Properties predicted by machine learning for known or invented materials

an ML model of a dielectric-dependent hybrid with spin–orbit coupling run on interface of PbTiO₃ with K₀.₅Na₀.₅Ta₀.₂₅Nb₀.₇₅O₃, strained to KSbO₃ (001) (remark: this method failed a lab check) finished: conduction band offset of K₀.₅Na₀.₅Ta₀.₂₅Nb₀.₇₅O₃ with respect to PbTiO₃ = -0.34 eV
ML-r²SCAN with hybrid band edges run on amorphous Si₀.₅Al₀.₅O₁.₅N₀.₁₇/GaN stack (remark: a learned potential made the glass; this method failed a lab check) finished: conduction band offset (barrier for electrons) = 3.39 eV